Machine-learning estimates, not calculations

Q: What does estimated r2SCAN+rVV10 give for C15 MgCu$_{2}$(100)/cubic ZrN(100)?
A: The W$_{sep}$ is 1.88 J m⁻².

Task: estimate the estimated r2SCAN+rVV10 result for monoclinic NbTe$_{2}$(20$\bar{1}$)/cubic LaMg$_{2}$(111).
Answer: W$_{sep}$ 1.65 J m⁻²